Calculated results with some random noise added

[approximate HSE06] polar orthorhombic HfO2 in Pca21, extra, interstitial oxygen atom beside fluorine in place of one oxygen atom (remark: the host may rearrange around F_O–O_i(+1)): binding energy (attraction positive) for F_O(+1) + O_i(0) → F_O–O_i(+1) = -0.03 eV
[approximate HSE06] 4H-SiC in P63mc, Cl at a site normally held by C directly beside N substituting for C (remark: Cl_C–N_C(+4) may not be converged): defect-pair binding energy for Cl_C(+3) + N_C(+1) → Cl_C–N_C(+4) = -1.45 eV